Compound & Symmetry & System & Method & Remark & Result \\
\hline
Mg$_2$Ni$_2$Y$_3$ & Cmmm, No. 65 & (010) surface plane & ML-DFT (r2SCAN) & - & surface energy 0.84 J/m² \\
amorphous Si33La31Al31Y5 oxide & - & - & ML-DFT (r2SCAN) & a learned potential made the glass & estimated gap with tail states 4.41 eV \\
Cs2O2 & Cmce & - & ML-DFT (r2SCAN) & without LO-TO splitting & highest zone-center phonon 814 cm⁻¹ \\
C10H12Cl4MnRh2 & P-1 & - & ML-hybrid DFT (HSE06) & - & estimated band gap 3.03 eV \\
Al$_2$Ca$_8$Zr & C2/m, No. 12 & - & ML-DFT (r2SCAN) & - & plasma frequency 1.57 eV \\
Al0.8125Ga0.1875Sb/In0.6875Ga0.3125As0.6875P0.3125 on InP(001) & - & - & ML-HSE06+SOC & this method failed a lab check & electron barrier from the first layer into the second -0.82 eV \\
Cd$_2$MgO$_7$Te$_2$ & C2, No. 5 & - & ML-DFT (r2SCAN) & - & shear modulus 24.7 GPa \\
CuLi$_7$Na$_4$P$_4$ & P$\bar{4}$3m, No. 215 & (331) surface plane & ML-r2SCAN+rVV10 & - & ionization energy 2.63 eV \\
Ti2FeGa & P4/mmm & (001) surface & an ML model of the study of adsorption in HSE06+D4 (starting from r2SCAN's structures) & - & adsorption energy of N by HSE06+D4 -3.16 eV \\
FeNaO$_4$Ti & Pnma, No. 62 & (011) surface plane & ML-DFT (r2SCAN) & - & ionization energy 5.20 eV \\
RaHfSe3 & Pnma & K on Ra's site & an ML model of the study of a defect (r2SCAN, against HSE06's band edges) & further charges may be stable & defect's formation energy in mid-gap, under the growth that favours it 0.12 eV \\
Mo$_2$Rh$_{17}$ & Cc, No. 9 & (021) surface plane & an ML model of the study of adsorption in HSE06 (starting from r2SCAN's structures) & - & adsorption energy of F by HSE06 -0.53 eV \\
LaSe$_{10}$Sn$_3$Tl$_2$Y & P2$_1$, No. 4 & - & ML-r2SCAN+rVV10 & - & mean lattice thermal conductivity with one isotope of each element at 300 K by the Boltzmann equation in r2SCAN 0.38 W/(m K) \\
BaS$_4$Y$_2$ & Pnma, No. 62 & - & ML-r2SCAN+rVV10 & - & electron effective mass 0.53 electron masses \\
LaO$_8$SnSr$_3$W & Cmmm, No. 65 & - & ML-r2SCAN+U & without LO-TO splitting & highest zone-center phonon 736 cm⁻¹ \\
BeMgP$_4$Sn$_2$ & I$\bar{4}$, No. 82 & - & ML-LAK & - & estimated band gap 1.71 eV \\
gallium ferrite & R$\bar{3}$m, No. 166 & Ga–O exchange defect, charge: 0 & ML-r2SCAN+U & - & energy to exchange two nearby atoms 9.53 eV \\
SrMg$_2$As$_2$(10$\bar{1}$1) [P$\bar{3}$m1] contacted by Pt(111) [Fm$\bar{3}$m] & - & - & ML-r2SCAN+rVV10 with HSE06 band edges & this method failed a lab check & electron barrier 0.84 eV \\
CIr$_7$N$_2$Ni & P2$_1$/c, No. 14 & (11$\bar{3}$) surface plane & ML-DFT (r2SCAN) & - & surface energy 1.97 J/m² \\
Cu$_3$Au(111) contact to 1L TiS$_3$ & - & - & ML-r2SCAN+rVV10 with HSE06 band edges & this method failed a lab check & electron barrier 0.19 eV \\
C$_2$HfN$_5$Sc & Cmcm, No. 63 & - & ML-DFT (r2SCAN) & - & electronic permittivity by r2SCAN 5.54 \\
SrO(100) [Fm$\bar{3}$m] grown on Ga$_2$O$_3$(100) [C2/m] & - & - & ML-r2SCAN+rVV10 with HSE06 band edges & - & valence offset (film less substrate) 1.30 eV \\
C$_7$In$_{12}$Pr$_4$Ta & R$\bar{3}$m, No. 166 & (01$\bar{1}$8) surface plane & ML-DFT (r2SCAN) & - & surface energy 0.66 J/m² \\
interface of PbTiO$_3$ with NaTa$_x$Sb$_{1-x}$O$_3$ (x = 0.25), pseudomorphic on KNb$_{0.5}$Sb$_{0.5}$O$_3$(001) & - & - & an ML model of a dielectric-dependent hybrid+SOC & this method failed a lab check & electron barrier from the first layer into the second -0.32 eV \\
La4PtIn2Ir & Pbam & (100) surface & ML-r2SCAN+rVV10 & - & work function 2.98 eV \\
amorphous Co61B16Ni23 & - & - & ML-DFT (r2SCAN) & a learned potential made the glass & formation energy 0.05 eV/atom \\
SbSe$_2$Zr$_2$ & Amm2, No. 38 & (011) surface plane & ML-r2SCAN+rVV10 & - & work function 4.53 eV \\
interface of In$_x$Ga$_{1-x}$P (x = 0.125) with In$_{0.25}$Al$_{0.375}$Ga$_{0.375}$P, pseudomorphic on GaAs(001) & - & - & ML-HSE06+SOC & this method failed a lab check & hole barrier from the first layer into the second 0.27 eV \\
calcium tetraboride & P4/mbm, No. 127 & (100) surface plane & ML-RPBE & - & adsorption energy of C by RPBE 2.43 eV \\
film of Ca$_2$N on 4H-SiC(0001) & - & - & ML-DFT (r2SCAN) & - & interface energy 1.16 J/m² \\
GaHgSbTe & R3m, No. 160 & point defect Sn$_{i}$ & an ML model of the study of a defect (r2SCAN+rVV10, against HSE06's band edges) & further charges may be stable & defect's formation energy in mid-gap, under the growth that favours it 1.91 eV \\
CaF$_6$Ge & R$\bar{3}$m, No. 166 & point defect Sb$_{Ge}$ & ML-hybrid DFT (HSE06) & further charges may be stable & transition level above valence band (+1/0) 5.57 eV \\